Machine-learning estimates, not calculations

compound & case & functional & result \\
\hline
4H-SiC & defect pair of Cl substituting for C and the N interstitial & ML-estimated HSE06 & pairing energy for (Cl$_{C}$-N$_{i}$)$^{2-}$ from Cl$_{C}^{-}$ + N$_{i}^{-}$ (positive = bound) 1.05 eV \\
low quartz (SiO$_2$) & defect pair of As substituting for Si and the Li interstitial & ML-estimated HSE06 & pairing energy for (As$_{Si}$-Li$_{i}$)$^{+}$ from As$_{Si}^{0}$ + Li$_{i}^{+}$ (positive = bound) 0.31 eV \\